Estimates, from a fitted model

Columns: ML-estimated bulk modulus K [GPa]; ML-estimated melting temperature [K]
SrZrAl2O6: 180, 2122
Ca3F24IrRb2Zr3: 33, 1006
Fe2.44Ti0.56O4: 160, 1681
Ge3Mg: 60, 736
LaMnNi0.24Rh3.76: 150, 1610
PbSi: 54, 715
AlAs3F6O6: 24, 648
Bi1.8Pb0.2Se3: 43, 986